cubic Ga4SbP3 (P-43m, #215), P/Sb site exchange, charge: 0 by ML-r2SCAN+rVV10 -> site-exchange energy for two neighboring atoms -0.31 eV
monoclinic GaInCs6Sb4 (P21/m, #11), Ga/Sb site exchange, charge: 0 by ML-r²SCAN -> site-exchange energy for two neighboring atoms 1.17 eV
tetragonal PtNiZr2C (P4/mmm, #123), Ni/Pt site exchange, charge: 0 by ML-r²SCAN -> site-exchange energy for two neighboring atoms 1.18 eV
Cd2Ti3O8 (P63mc), Cd and Ti on each other's sites, charge: 0 by ML-r²SCAN -> site-exchange energy for two neighboring atoms 0.77 eV
K3Tb2YTe6 (C2/m), Tb and Y on each other's sites, charge: 0 by ML-r2SCAN+rVV10 -> site-exchange energy for two neighboring atoms -0.04 eV
monoclinic ScPrSiO5 (C2/c, #15), Pr/Sc site exchange, charge: 0 by ML-r²SCAN -> site-exchange energy for two neighboring atoms 1.96 eV
tetragonal VTaGe (P4/nmm, #129), Ta/V site exchange, charge: 0 by ML-r²SCAN -> site-exchange energy for two neighboring atoms 0.79 eV
monoclinic Au15Pt2Mg7Ba6 (C2/m, #12), Au/Mg site exchange, charge: 0 by ML-r²SCAN -> site-exchange energy for two neighboring atoms 0.52 eV